Estimates from a network trained on simulations

## cubic ZrO$_2$(111)/hexagonal YSi$_2$(10$\bar{1}$1)
ML-r2SCAN+rVV10 results
remark: this method failed a lab check
work of interfacial separation: 1.1 J/m²

## rhombohedral NaTmS$_2$(0001)/rhombohedral Pd$_{20}$Te$_7$(10$\bar{1}$1)
ML-r2SCAN+rVV10 results
remark: this method failed a lab check
work of interfacial separation: 1.0 J/m²

## monoclinic As$_2$Te$_3$(001)/TiSi$_2$(010) [Cmcm], coincidence cell 2
ML-r2SCAN+rVV10 results
remark: this method failed a lab check
work of interfacial separation: 1.7 J/m²

## tetragonal Mo$_2$B(101)/hexagonal InGaO$_3$(0001)
ML-r2SCAN+rVV10 results
remark: this method failed a lab check
work of interfacial separation: 2.4 J/m²

## Fm-3m ThGe(100) on P-4m2 InGaP2(100) [zincblende (110)]
ML-r2SCAN+rVV10 results
remark: this method failed a lab check
work of interfacial separation: 1.2 J/m²

## Pnnm RuP2(010) on R-3m CuInO2(01-12)
ML-r2SCAN+rVV10 results
remark: this method failed a lab check
work of interfacial separation: 1.2 J/m²

## P63/mmc MoS2(0001) on Fd-3m Y2Ti2O7(100)
ML-r2SCAN+rVV10 results
remark: this method failed a lab check
work of interfacial separation: 0.3 J/m²

## orthorhombic YSi(010)/orthorhombic ScAlO$_3$(001)
ML-r2SCAN+rVV10 results
remark: this method failed a lab check
work of interfacial separation: 1.4 J/m²

## A15 Nb$_3$Au(110)/cubic BP(110)
ML-r2SCAN+rVV10 results
remark: this method failed a lab check
work of interfacial separation: 3.9 J/m²

## CsCl-type YbPd(111)/trigonal NiTe$_2$(0001)
ML-r2SCAN+rVV10 results
remark: this method failed a lab check
work of interfacial separation: 2.0 J/m²

## zircon-type HfSiO$_4$(100)/trigonal CaMg$_2$As$_2$(0001)
ML-r2SCAN+rVV10 results
remark: this method failed a lab check
work of interfacial separation: 0.9 J/m²

## CaS(100)/BaSnF6(11-20) interface
ML-r2SCAN+rVV10 results
remark: this method failed a lab check
work of interfacial separation: 0.5 J/m²

## cubic Ca(111)/cubic RhSi(100)
ML-r2SCAN+rVV10 results
remark: this method failed a lab check
work of interfacial separation: 2.4 J/m²

## cubic LaCd(110)/monoclinic InGa$_3$N$_4$(010) [wurtzite (11-20)]
ML-r2SCAN+rVV10 results
remark: this method failed a lab check
work of interfacial separation: 2.2 J/m²

## cubic MgAl$_2$O$_4$(111)/tetragonal Ga$_2$Te$_5$(121), coincidence cell 2
ML-r2SCAN+rVV10 results
remark: this method failed a lab check
work of interfacial separation: 1.5 J/m²

## trigonal MgBr$_2$(0001)/orthorhombic MgTi$_2$O$_5$(001)
ML-r2SCAN+rVV10 results
remark: this method failed a lab check
work of interfacial separation: 0.2 J/m²

## Pm-3m ZrRu(110) on P3221 SiO2(10-10)
ML-r2SCAN+rVV10 results
remark: this method failed a lab check
work of interfacial separation: 3.3 J/m²

## cubic MnO(100)/monoclinic Ga$_2$O$_3$(100)
ML-r2SCAN+rVV10 results
remark: this method failed a lab check
work of interfacial separation: 2.0 J/m²

## cubic HfO$_2$(111)/chalcopyrite AgAlTe$_2$(110)
ML-r2SCAN+rVV10 results
remark: this method failed a lab check
work of interfacial separation: 0.7 J/m²

## monoclinic Ir$_4$Si$_5$(100)/cubic CaSe(100)
ML-r2SCAN+rVV10 results
remark: this method failed a lab check
work of interfacial separation: 1.0 J/m²

## P63/mmc Ru(10-10) on Fd-3m C(110)
ML-r2SCAN+rVV10 results
remark: this method failed a lab check
work of interfacial separation: 5.2 J/m²

## B2 TbZn(100)/MoSi2-type OsAl$_2$(101)
ML-r2SCAN+rVV10 results
remark: this method failed a lab check
work of interfacial separation: 3.1 J/m²

## P63/mmc TaS2(0001) on I4/mcm Fe2B(001)
ML-r2SCAN+rVV10 results
remark: this method failed a lab check
work of interfacial separation: 2.0 J/m²

## chalcopyrite AgGaTe$_2$(103)/D03-ordered Fe$_3$Al(110)
ML-r2SCAN+rVV10 results
remark: this method failed a lab check
work of interfacial separation: 2.0 J/m²